a-InN (atomic ratio In:N = 35:65, 2.775 g/cm3); ML-r²SCAN+rVV10 (remark: a learned potential made the glass); Young's modulus E 166 GPa
a-Zr14.6Ta9.7Hf8.1O63.6N4.1; ML-r²SCAN+rVV10 (remark: a learned potential made the glass); Young's modulus E 131 GPa
a-K22.2Si18.4Na5.8Li1.9O51.7; ML-r²SCAN+rVV10 (remark: a learned potential made the glass); Young's modulus E 35.9 GPa
a-TaGeSe (atomic ratio Ta:Ge:Se = 16:46:38); ML-r²SCAN+rVV10 (remark: a learned potential made the glass); Young's modulus E 50.3 GPa
MoAlLaB metallic glass (atomic ratio Mo:Al:La:B = 58:31:5:6); ML-r2SCAN meta-GGA (remark: a learned potential made the glass; the modulus is about 15% above a fully relaxed glass's); Young's modulus E 146 GPa
a-BC (atomic ratio B:C = 3:97, 2.369 g/cm3); ML-r²SCAN+rVV10 (remark: a learned potential made the glass); Young's modulus E 316 GPa
a-SiTeSe (atomic ratio Si:Te:Se = 7:61:32); ML-r²SCAN+rVV10 (remark: a learned potential made the glass); Young's modulus E 16.9 GPa
a-C:H (84 at.% C and 16 at.% H, 2.857 g/cm3); ML-r²SCAN+rVV10 (remark: a learned potential made the glass); Young's modulus E 597 GPa